Approximate values: calculated results with some random noise added.

The approximate r2SCAN data give the lowest energy found relative to the nearest pair (charge +1, 4.81 Å apart) for the (F<sub>O</sub>–Ge<sub>Zr</sub>) defect complex in monoclinic ZrO<sub>2</sub> as 0.3 eV.
The binding energy (positive if they attract) (O_i(-2) + O_i(-2) → O_i–O_i(-4)) for the (O<sub>i</sub>–O<sub>i</sub>) defect complex in beta-Ga<sub>2</sub>O<sub>3</sub> (remark: O_i–O_i(-4) may not be converged), according to approximate r2SCAN, is -0.12 eV.
In this work, the migration barrier (within the (0 0 1) plane) for O interstitial migration in 4H-SiC (2- charge state) at the approximate r2SCAN level is 2.9 eV.
We report the approximate r2SCAN transition level above valence band (+1/-1) for the (V<sub>O</sub>–H<sub>i</sub>) defect complex in quartz-type GeO<sub>2</sub> as about 3.93 eV.
Result for the Rh/AlN(0001) interface (remark: this method failed its lab check), approximate r2SCAN with HSE06 band edges level, hole barrier: 2.58 eV.
As for monolayer WSe2 on Cu(100), the unrelaxed work of separation with approximate r2SCAN+rVV10 comes out at 1.01 J/m².
The approximate r2SCAN value of the migration barrier (in all three dimensions) for Br interstitial migration in diamond-cubic C (1- charge state) (remark: r2SCAN's barrier changed by +0.36 eV from the smaller supercell to the larger, so it may not be converged in the cell's size) is about 6.38 eV.
Based on approximate r2SCAN, the migration barrier (within the (0 0 1) plane) for Ti-vacancy-assisted migration of Ti-site Au in hcp Ti is estimated at about 1.27 eV.
For the segregation energy (from the interior of In0.5Ga0.5As) for the In<sub>0.5</sub>Ga<sub>0.5</sub>As/InP(001) heterojunction with an interfacial Cu interstitial (1.43×10¹⁴ per cm²), the approximate r2SCAN value is 0.02 eV.
If you need the electron barrier from the lower sheet into the upper for PtSeS on PdSe2, approximate r2SCAN+rVV10 with HSE06 band edges gives about -0.3 eV.
The approximate r2SCAN prediction for the segregation energy (from the interior of Ge) of interfacial Li_i in Si<sub>0.5</sub>Ge<sub>0.5</sub>/Ge(001) (0.78×10¹⁴ per cm²) (remark: the alloy is an ordered stand-in) is about 0.04 eV.
If you need the metastable transition level above valence band (+1/0) for the (Ge<sub>Al</sub>–Si<sub>Al</sub>) defect complex in AlN, approximate r2SCAN gives about 3.5 eV.
The approximate r2SCAN+rVV10 with HSE06 band edges functional places the valence offset (film less substrate) for an As<sub>2</sub>Te<sub>3</sub>(001) (C2/m)/CaBr<sub>2</sub>(100) (Pnnm) junction at 3.71 eV.
Question: For the (Cd<sub>Ga</sub>–Cd<sub>Ga</sub>) defect complex in GaN, what is the binding energy (positive if they attract) (between neutral defects) in approximate HSE06? Answer: 0.4 eV.
For vanadium migration by the vacancy mechanism in Ni (Fm-3m, fcc, on Ni's site, paired with a vacancy of Ni), the migration barrier (in all three dimensions) expected from approximate r2SCAN is about 1.73 eV.
When the (B<sub>Si</sub>–O<sub>i</sub>) defect complex in β-Si<sub>3</sub>N<sub>4</sub> (remark: B_Si–O_i(0) can rearrange into a lower defect; B_Si–O_i can rearrange into a lower defect) is treated with approximate PBE0, the transition level above valence band (0/-1) is about 1.74 eV.
According to approximate r2SCAN, the metastable transition level above valence band (+3/+2) for the (C<sub>O</sub>–H<sub>i</sub>) defect complex in baddeleyite-type HfO<sub>2</sub> equals 1.7 eV.
